{"compound": "monoclinic Pd6In12Cd4MnY4", "space_group": "C2", "method": "ML-r2SCAN meta-GGA", "spin polarisation at the Fermi level [%]": -2}